{"compound": "Ru2NiAs3", "space_group": "P4/mmm", "method": "ML-DFT-r2SCAN", "max. atomic-sphere spin moment m_s [Bohr magnetons]": 0.40}
{"compound": "AlCr2V3", "space_group": "P4/mmm", "method": "ML-DFT-r2SCAN", "spectral reflectance R(λ) at 550 nm [%]": 55.5}